A fitted model's guesses

amorphous B0.9Ge0.1O1.45 on InGaAs2 | ML-r²SCAN with hybrid band edges (remark: a learned potential made the glass; this method failed a lab check) | electron barrier 4.6 eV
BiCa2GaO6 in R3 | ML-r2SCAN meta-GGA | static permittivity 15